| Formula | Symmetry | Functional | Remark | Predicted band gap [eV] |
|---|---|---|---|---|
| tetragonal NdTeSe | P4/nmm | ML-DFT-HSE06 | 4f levels left out | 0.00 |